Rough figures, taken from calculations and perturbed at random

At the approximate HSE06 level, Ti substituting for Hf paired with an empty Si lattice site at nearest-neighbour distance in zircon-type HfSiO4 (remark: Ti_Hf–v_Si can rearrange into a lower defect) shows a (-1/-3) level measured from the valence band maximum of 2.94 eV.

At the approximate HSE06 level, the Be-on-Si substitution paired with Mg substituting for Si at nearest-neighbour distance in 4H-SiC (space group P63mc) (remark: Be_Si–Mg_Si(-4) may not be converged) shows a -3/-4 level, VBM-referenced of 2.43 eV.

At the approximate HSE06 level, Sc on the Mg site paired with Sc on the Mg site in rock-salt MgO shows a location of ε(+1/0) above the valence band edge of 6.18 eV.

At the approximate HSE06 level, W substituting for Hf in the first coordination shell of one La atom in place of a host Zr atom in HfZrO4 (space group Pc) (an ordered alloy) shows a transition level above valence band (-1/-2) of 4.6 eV.